Compound; Method; Remark; Dielectric constant κ (static)
amorphous Al64Sn24Si12 oxide; ML-r²SCAN; a learned potential made the glass; 9.7
amorphous Si0.62Y0.38OxNy (N/(N+O) = 0.3); ML-r²SCAN; a learned potential made the glass; 11.1
amorphous Ta0.81Ti0.19O2.405; ML-r²SCAN; a learned potential made the glass; 20.7
amorphous Y73Sr27 oxide; ML-r²SCAN; a learned potential made the glass; 16.5
amorphous Ga40Ge41Te19; ML-r²SCAN; a learned potential made the glass; 20.4
amorphous Zn0.58Sn0.27Ga0.15O1.345; ML-r²SCAN; a learned potential made the glass; 13.8
amorphous S65Zr35; ML-r²SCAN; a learned potential made the glass; 20.9
amorphous Ta0.59Nb0.41OxNy (N/(N+O) = 0.14); ML-r²SCAN; a learned potential made the glass; 23.2
amorphous Hf0.8Si0.14Nb0.06O2.03; ML-r²SCAN; a learned potential made the glass; 16.6
amorphous Si53Hf29Ge18 oxide; ML-r²SCAN; a learned potential made the glass; 6.78
amorphous Hf0.45Si0.29Ti0.26O2; ML-r²SCAN; a learned potential made the glass; 14.0
amorphous Ge44Se26Te30; ML-r²SCAN; a learned potential made the glass; 24.0